Compound & Space group & Functional & Bulk modulus B [GPa] \\
\hline
Co3TaO6 & R3 & ML-r2SCAN+U & 202 \\